Calculated results with some random noise added

Task: estimate the approximate r2SCAN result for N migration by the interstitial mechanism in Si (space group Fd-3m) (diamond-cubic, charge -1).
Answer: migration barrier (in all three dimensions) 0.29 eV

Task: estimate the approximate HSE06 result for an oxygen interstitial beside an oxygen atom at an interstitial site in alpha-quartz SiO2 (space group P3221).
Answer: (0/-1) level measured from the valence band maximum 4.3 eV

Task: estimate the approximate r2SCAN result for Ag on interstitial sites carrying total charge +1 in rutile TiO2.
Answer: energy barrier for diffusion (excluding formation) (along [0 0 1]) 0.38 eV

Q: What does approximate HSE06 give for the nearest-neighbour pair of Nb at a site normally held by Hf and the Zr-on-Hf substitution in monoclinic HfO2?
A: The ε(0/-1) − E_V is 4.39 eV.

Q: What does approximate HSE06 give for the nearest-neighbour pair of substitutional Al on the Ga site and the Li_Zn substitutional defect in crystalline InGaZnO4, with Ga and Zn ordered in rows?
A: The pair binding energy at total charge +1 is -0.27 eV.

Q: What does approximate r2SCAN give for the Pt interstitial with charge 0 in SiC (4H)?
A: The diffusion barrier (within the (0 0 1) plane) is 0.92 eV.

Q: What does approximate HSE06 give for a complex of Y replacing a Hf atom and an Y_Zr substitution in HfZrO4 (space group Pc) (an ordered alloy) (remark: the host may rearrange around Y_Hf–Y_Zr(+2); the host may rearrange around Y_Hf(+1); the host may rearrange around Y_Zr(+1))?
A: The binding energy of the complex formed via Y_Hf(+1) + Y_Zr(+1) → Y_Hf–Y_Zr(+2) is 0.52 eV.

Q: What does approximate HSE06 give for the As_Ge-F_O pair in rutile GeO2?
A: The E(+2/0) − E_VBM is 2.82 eV.

Task: estimate the approximate HSE06 result for the F-on-O substitution immediately neighbouring substitutional Y on the Al site in alpha-Al2O3.
Answer: binding energy (positive if they attract) (F_O(-1) + Y_Al(0) → F_O–Y_Al(-1)) 1.61 eV

Q: What does approximate HSE06 give for Na on Zn's site next to Na on Zn's site in sphalerite (ZnS)?
A: The binding energy of the 0 complex is 1.87 eV.

Task: estimate the approximate HSE06 result for a gallium atom occupying a zirconium site next to substitutional lanthanum on the zirconium sublattice in monoclinic ZrO2 (space group P21/c).
Answer: binding energy (positive if they attract) (Fermi level at mid-gap) 0.29 eV

Q: What does approximate HSE06 give for Al on Sn's site next to N on O's site in rutile SnO2 (space group P42/mnm) (remark: N_O(+4) may not be converged; the host may rearrange around N_O(+4))?
A: The association energy for Al_Sn(0) + N_O(+4) → Al_Sn–N_O(+4) is 4.31 eV.

Task: estimate the approximate HSE06 result for a complex of Cl at a Te site and a vacant Cd site in zinc-blende CdTe.
Answer: +1/-1 level, VBM-referenced 0.35 eV

Task: estimate the approximate HSE06 result for the nearest-neighbour pair of As at a site normally held by N and Sc on the Ga sublattice in wurtzite GaN.
Answer: +2/+1 ionization level above the VBM 0.3 eV

Task: estimate the approximate HSE06 result for the F_O-N_O pair in ZrSiO4 (space group I41/amd) (remark: the host may rearrange around F_O–N_O(-2); the host may rearrange around F_O(-1)).
Answer: binding energy (positive if they attract) (F_O(-1) + N_O(-1) → F_O–N_O(-2)) -0.05 eV

Q: What does approximate HSE06 give for the B_Si-C_Si pair in β-Si3N4?
A: The transition level above valence band (-2/-3) is 4.83 eV.

Task: estimate the approximate r2SCAN result for vacancy-assisted B on Si sites (with V_Si) in TiSi2 (C54).
Answer: migration barrier (along [1 1 0]) 1.06 eV

Q: What does approximate HSE06 give for substitutional La on the Ca site with substitutional La on the Ca site as its nearest neighbour in fluorite CaF2?
A: The transition level below conduction band (+1/0) is 1.59 eV.

Q: What does approximate HSE06 give for a complex of a Ga atom occupying a Sn site and a vacant O site in litharge-type SnO?
A: The defect-pair binding energy for Ga_Sn(-1) + v_O(+2) → Ga_Sn–v_O(+1) is 1.03 eV.

Task: estimate the approximate HSE06 result for N on Te's site next to a vacancy of Zn in zinc-blende ZnTe (remark: N_Te–v_Zn can rearrange into a lower defect).
Answer: -1/-2 thermodynamic level below the CBM 1.95 eV

Task: estimate the approximate HSE06 result for Sn on In's site next to W on In's site in bixbyite In2O3.
Answer: E_C − ε(+4/+3) 0.55 eV

Q: What does approximate HSE06 give for a missing phosphorus atom beside oxygen at a phosphorus site in zinc-blende GaP (remark: the host may rearrange around O_P–v_P(0); O_P–v_P can rearrange into a lower defect; v_P can rearrange into a lower defect)?
A: The binding energy (positive if they attract) (O_P(+1) + v_P(-1) → O_P–v_P(0)) is 1.54 eV.

Task: estimate the approximate r2SCAN result for substitutional Mg on the Rh sublattice diffusing with a Rh vacancy in Rh (space group Fm-3m) (fcc).
Answer: migration barrier (in all three dimensions) 2.01 eV

Q: What does approximate HSE06 give for P_int in charge state +5 in orthorhombic YF3 (remark: 1 of the search's elastic bands or relaxations gave no result, which could hide a lower path)?
A: The activation energy for migration (along [0 1 0]) is 2.71 eV.